Surrogate-model predictions

4H-SiC, single Li interstitial immediately neighbouring B on the C sublattice | estimated HSE06 | binding energy (positive if they attract) (between neutral defects): 3.57 eV
monoclinic HfO2, first-neighbour pair formed by the Cu_Hf substitutional defect and substitutional W on the Hf site | surrogate HSE06 | binding energy with the Fermi level at the host's own trapped hole's level: -0.05 eV